Surrogate-model predictions

Pt(110)/IrO2(100) stack by surrogate r²SCAN+rVV10 → work of separation 2.54 J m-2
Y(0001) on a BaO-terminated BaSnO3(001) (cubic perovskite structure) substrate by surrogate r²SCAN+rVV10 (remark: this method failed a lab check: a work of adhesion's change between two substrates) → work of separation 1.32 J m-2
Zn(0001)/HfB2(0001) stack by surrogate r²SCAN+rVV10 → work of separation 3.51 J m-2
MgMoO4(110)/RbDyO2(10-11) stack by surrogate r²SCAN+rVV10 → work of separation 0.58 J m-2
MoB2(10-11)/NaErS2(0001) stack by surrogate r²SCAN+rVV10 (remark: this method failed a lab check: work of separation) → work of separation 1.12 J m-2
RuP2(101)/AgAlO2(10-10) stack by surrogate r²SCAN+rVV10 → work of separation 1.29 J m-2
ZnCN2(110)/ZnSiAs2(101) stack by surrogate r²SCAN+rVV10 → work of separation 0.54 J m-2
Cmcm VB(010) on P-3m1 CaMg2As2(0001) by surrogate r²SCAN+rVV10 (remark: this method failed a lab check: work of separation) → work of separation 1.75 J m-2
Au(001) on SrMoO4(112) (scheelite structure) by surrogate r²SCAN+rVV10 (remark: this method failed a lab check: a work of adhesion's change between two substrates) → work of separation 0.62 J m-2
Gd2BiO2(001)/AgCuS(010) stack by surrogate r²SCAN+rVV10 (remark: this method failed a lab check: work of separation) → work of separation 2.12 J m-2
Yb(100)/YScO3(001) stack by surrogate r²SCAN+rVV10 (remark: this method failed a lab check: work of separation) → work of separation 1.41 J m-2
NbSi2(10-10)/Co2FeAl(110) stack by surrogate r²SCAN+rVV10 → work of separation 3.64 J m-2
FeB(110)/Li2Se(110) stack by surrogate r²SCAN+rVV10 (remark: this method failed a lab check: work of separation) → work of separation 1.13 J m-2
FeCo(110)/NdMg2(100) stack by surrogate r²SCAN+rVV10 → work of separation 2.89 J m-2
TiIr3(111)/LaRu2(111) stack by surrogate r²SCAN+rVV10 → work of separation 3.82 J m-2
P213 PtAl(110) on Pnma Ca3AsN(100) by surrogate r²SCAN+rVV10 (remark: this method failed a lab check: work of separation) → work of separation 2.34 J m-2
YAg(111)/Bi2Te3(0001) stack by surrogate r²SCAN+rVV10 (remark: this method failed a lab check: work of separation) → work of separation 2.31 J m-2
P6/mmm YCu5(0001) on Pnma Ni3B(010) by surrogate r²SCAN+rVV10 → work of separation 4.41 J m-2
ScSb(100)/Fe3Si(111) stack by surrogate r²SCAN+rVV10 → work of separation 2.04 J m-2
Pnma GeSe(100) on I-42d AgGaTe2(110) by surrogate r²SCAN+rVV10 → work of separation 0.31 J m-2
RuO2(100)/Ni3Ge(100) stack by surrogate r²SCAN+rVV10 → work of separation 2.91 J m-2
TaTe4(100)/PdTe2(0001) stack by surrogate r²SCAN+rVV10 → work of separation 0.37 J m-2
TaSi2(10-11)/InS(010) stack by surrogate r²SCAN+rVV10 (remark: this method failed a lab check: work of separation) → work of separation 1.72 J m-2
Cc Cu2GeS3(010) on P-3m1 CaCd2Sb2(0001) by surrogate r²SCAN+rVV10 → work of separation 0.6 J m-2